Crystal & Symmetry & System & Functional & Remark & Result \\
\hline
CaSeO4 & Cmcm & at 300 K & ML-r2SCAN & - & monoisotopic lattice thermal conductivity 4.9 W/m-K \\
MgGd$_{2}$S$_{4}$ & Fd$\bar{3}$m & at a temperature of 300 K & ML-r2SCAN & - & monoisotopic lattice thermal conductivity 6.7 W/m-K \\
Ba5Al & C2/m & - & ML-r2SCAN & - & free-carrier plasma frequency 1.53 eV \\
LaRuZn3 & P-42m & - & ML-PBEsol & - & modulus of rigidity (G) 24.4 GPa \\
TaHf$_{2}$N$_{3}$ (0 0 1) surface & Immm & - & ML-r2SCAN & - & surface energy 1.59 J/m2 \\
Ag2TeBr6 & R-3 & - & ML-HSE06 & - & predicted bandgap energy 2.84 eV \\
cubic Al(111) on cubic RbAu(110) & - & - & ML-r2SCAN+rVV10 with HSE06 band edges & this method failed a lab check & electron Schottky barrier -0.15 eV \\
SrTi(PSe4)2 & C2/m & (001) surface, from the bulk band edges & ML-r2SCAN & - & ionization potential 4.32 eV \\
amorphous Mg$_{0.5}$P$_{0.5}$O$_{1.5}$N$_{0.17}$/Ge interface & - & - & ML-r2SCAN with hybrid band edges & a learned potential made the glass; this method failed a lab check & conduction band offset (CBO, the insulator minus the semiconductor) 4.03 eV \\
ordered Mg$_{0.4}$Zn$_{0.6}$O & Amm2 & carriers: both & ML-HSE06 with spin-orbit coupling where it matters, averaged at 300 K, over all directions & - & average hole effective mass (HSE06) 1.94 mₑ \\
titanium(IV) carbide (TiC) & Fm$\bar{3}$m & (1 0 0) surface & ML-RPBE & - & CO adsorption energy using the revised PBE functional of Hammer, Hansen and Nørskov -0.89 eV \\
InNi$_{2}$BiTe$_{2}$ & P6$_{3}$/mmc & - & ML-r2SCAN & - & incompressibility 62 GPa \\